Estimates for ideal, clean interfaces

cubic ScSe(100) on an orthorhombic Bi₂TeO₆(010) substrate by estimated r²SCAN+rVV10 (remark: this method failed a lab check: work of separation) → ideal work of separation (W_sep) 3.2 J m-2